Rough figures, taken from calculations and perturbed at random

| Compound | Space group | System | Method | Remark | Result |
|---|---|---|---|---|---|
| zinc-blende gallium arsenide | - | Mg substitutional on Ga paired with a N substitutional on As (Mg_{Ga}–N_{As}) | approximate HSE | - | pair binding energy (Fermi level at the conduction band minimum, energy cost of separating the pair) 0.77 eV |
| wurtzite gallium nitride | - | O substitutional on N paired with a F interstitial defect (O_{N}–F_{i}) | approximate HSE | F_i can rearrange into a lower defect | pair binding energy ((O_{N}–F_{i}) (q = 0) from O_{N} (q = +1) + F_{i} (q = -1), energy cost of separating the pair) 0.94 eV |
| sapphire (aluminum oxide) | - | Mg substitutional on Al paired with an Al monovacancy (Mg_{Al}–V_{Al}) | approximate HSE | Mg_Al–v_Al(+2) can rearrange into a lower defect; the host may rearrange around Mg_Al–v_Al(+2); Mg_Al–v_Al(+1) can rearrange into a lower defect; the host may rearrange around Mg_Al–v_Al(+1); Mg_Al–v_Al can rearrange into a lower defect | charge-state transition level (+2/+1) referenced to the VBM 0.71 eV |
| hexagonal germania | - | P substitutional on Ge paired with a Ge monovacancy (P_{Ge}–V_{Ge}) | approximate HSE | P_Ge–v_Ge(-3) may not be converged; P_Ge–v_Ge can rearrange into a lower defect | charge-state transition level (-1/-3) referenced to the VBM 4.19 eV |
| TaC | Fm-3m | Nb migration by the vacancy mechanism, rock-salt, on Ta's site, paired with a vacancy of Ta | approximate r²SCAN | - | migration barrier for 3D percolation 5.71 eV |
| 4H-SiC | P63mc | P on C's site next to P on Si's site | approximate HSE | - | pair binding energy (neutral defects, energy cost of separating the pair) 1.15 eV |
| orthorhombic hafnia (HfO2) | Pca21 | F substitutional on O paired with an O interstitial (F_{O}–O_{i}) | approximate HSE | the host may rearrange around F_O–O_i(0) | pair binding energy (neutral defects, energy cost of separating the pair) 3.43 eV |
| rutile SnO2 | P42/mnm | Sb on Sn's site next to a vacancy of Sn | approximate HSE | the host may rearrange around Sb_Sn–v_Sn(0); Sb_Sn–v_Sn can rearrange into a lower defect; v_Sn(0) can rearrange into a lower defect; the host may rearrange around v_Sn(0); v_Sn can rearrange into a lower defect | pair binding energy (neutral defects, energy cost of separating the pair) 2.21 eV |
| beta-Si3N4 | P63/m | Ti on Si's site next to a vacancy of N | approximate HSE | - | charge-state transition level (0/-1) referenced to the VBM 2.82 eV |
| rhombohedral LaAlO3 | R-3c | Ca on La's site next to N on O's site | approximate HSE | Ca_La–N_O(+5) may not be converged | charge-state transition level (+5/+4) referenced to the VBM 0.52 eV |
| alpha-germanium | - | Si on a lattice site paired with Sn on a lattice site (Si_{Ge}–Sn_{Ge}) | approximate HSE | - | pair binding energy (neutral defects, energy cost of separating the pair) 0.18 eV |
| sphalerite zinc selenide | - | H interstitial defect paired with a H interstitial defect (H_{i}–H_{i}) | approximate HSE | - | pair binding energy (neutral defects, energy cost of separating the pair) 3.82 eV |
| cubic calcium fluoride (CaF2) | Fm-3m | Y substitutional on Ca paired with an Y substitutional on Ca (Y_{Ca}–Y_{Ca}) | approximate HSE | the host may rearrange around Y_Ca–Y_Ca(-1); the host may rearrange around Y_Ca–Y_Ca(-2) | charge-state transition level (-1/-2) referenced to the VBM 9.57 eV |
| alpha-quartz silica | - | C substitutional on Si paired with a Na interstitial defect (C_{Si}–Na_{i}) | approximate HSE | C_Si–Na_i can rearrange into a lower defect | pair binding energy ((C_{Si}–Na_{i}) (q = +2) from C_{Si} (q = +1) + Na_{i} (q = +1), energy cost of separating the pair) -0.18 eV |
| alpha-tin monoxide | P4/nmm | Ga substitutional on Sn paired with a N substitutional on O (Ga_{Sn}–N_{O}) | approximate HSE | - | pair binding energy ((Ga_{Sn}–N_{O}) (q = -2) from Ga_{Sn} (q = -1) + N_{O} (q = -1), energy cost of separating the pair) -0.33 eV |
| zircon-type ZrSiO4 | - | oxygen divacancy (V_{O}–V_{O}) | approximate HSE | - | pair binding energy (neutral defects, energy cost of separating the pair) 0.18 eV |
| diamond cubic silicon | - | As on a lattice site paired with P on a lattice site (As_{Si}–P_{Si}) | approximate HSE | - | pair binding energy ((As_{Si}–P_{Si}) (q = +1) from As_{Si} (q = +1) + P_{Si} (q = +1) + e⁻, energy cost of separating the pair) -0.18 eV |
| 2H-WSe2 | P63/mmc | P on Se's site next to a vacancy of W | approximate HSE | P_Se–v_W(0) can rearrange into a lower defect; P_Se–v_W can rearrange into a lower defect | pair binding energy ((P_{Se}–V_{W}) (q = 0) from P_{Se} (q = 0) + V_{W} (q = 0), energy cost of separating the pair) 0.69 eV |
| m-zirconium dioxide | - | N substitutional on O paired with a Si substitutional on Zr (N_{O}–Si_{Zr}) | approximate HSE | N_O–Si_Zr(+4) has rearranged away from the named sites | charge-state transition level (+4/+3) referenced to the VBM 1.35 eV |
| wurtzite zinc oxide | P63mc | In substitutional on Zn paired with a H interstitial defect (In_{Zn}–H_{i}) | approximate HSE | - | pair binding energy (Fermi level at the conduction band minimum, energy cost of separating the pair) -0.25 eV |
| wurtzite AlN | P63mc | O on N's site next to Zr on Al's site | approximate HSE | - | charge-state transition level (-1/-2) under the CBM 0.16 eV |
| La2O3 | P-3m1 | Hf migration by the interstitial mechanism, hexagonal, charge +2, unpaired electrons: 2 | approximate r²SCAN | The lowest form's or the saddle's largest moves, in the smaller cell and then in HSE06, add up to over 0.8 Å, so HSE06's value is less sure | migration energy for two-dimensional diffusion in the (0 0 1) plane 1.37 eV |
| bixbyite indium(III) oxide | - | N substitutional on O paired with a W substitutional on In (N_{O}–W_{In}) | approximate HSE | - | pair binding energy ((N_{O}–W_{In}) (q = +4) from N_{O} (q = +1) + W_{In} (q = +3), energy cost of separating the pair) -0.38 eV |
| cubic copper(I) oxide (Cu2O) | Pn-3m | O monovacancy paired with a H interstitial defect (V_{O}–H_{i}) | approximate HSE | - | pair binding energy (neutral defects, energy cost of separating the pair) 0.32 eV |
| Si2N2O | Cmc21 | interstitial H next to interstitial H | approximate HSE | - | pair binding energy (neutral defects, energy cost of separating the pair) 4.05 eV |
| rutile titanium dioxide | - | C diffusing interstitially, q=+4 | approximate r²SCAN | - | migration barrier E_m in the [0 0 1] direction 0.2 eV |
| zinc-blende SiGe | F-43m | P on Si's site next to a vacancy of Ge, an ordered alloy | approximate HSE | P_Si–v_Ge(0) can rearrange into a lower defect; P_Si(+1) can rearrange into a lower defect; v_Ge(0) can rearrange into a lower defect | pair binding energy (neutral defects, energy cost of separating the pair) 1.91 eV |
| monoclinic HZO (HfZrO4) | Pc | Sr substitutional on Hf paired with a Sr substitutional on Hf (Sr_{Hf}–Sr_{Hf}), ordered alloy structure | approximate HSE | Sr_Hf–Sr_Hf(-4) can rearrange into a lower defect | charge-state transition level (-2/-4) referenced to the VBM 1.53 eV |
| rhombohedral lithium tantalate | - | Zr diffusing interstitially, q=+4 | approximate r²SCAN | The r2SCAN search in the smaller supercell gave a path whose top lies 0.2 eV above this path's highest saddle in that same cell; In r2SCAN the search met a form with two or more host atoms on other elements' sites, 1.7 eV under the path's top | migration barrier for 3D percolation 4.25 eV |
| zinc-blende gallium phosphide | - | migration of the S_{P}–V_{P} pair, q=+2 | approximate HSE | The guest and the vacancy have formal charges of one sign, so they may repel, and be kept together only by the definition | migration barrier for 3D percolation 2.52 eV |
| β-gallium(III) oxide | - | migration of the Ti_{Ga}–V_{Ga} pair, q=-2 | approximate r²SCAN | - | migration barrier E_m in the [0 1 0] direction 2.65 eV |
| zinc-blende boron arsenide | - | Cu diffusing interstitially, q=+1 | approximate HSE | - | migration barrier for 3D percolation 1.5 eV |